According to ML-DFT (r2SCAN), orthorhombic InC in Immm has a bulk modulus K of 72 GPa.
At the ML-r²SCAN+rVV10 level, Ge$_{58}$In$_{31}$Al$_{11}$ glass (remark: a learned potential made the glass) shows an elastic modulus of 67 GPa.
At the ML-DFT (r2SCAN) level, tetragonal ZnPtZr$_{6}$ in I4/mmm shows a plasma frequency of 3.18 eV.
According to ML-r²SCAN+rVV10, orthorhombic AlCa$_{3}$O$_{4}$F in Imm2 (temperature: 300) has a mean κ$_{lat}$ at 300 K with no phonon–isotope scattering (r2SCAN phonon BTE) of 3.3 W/(m·K).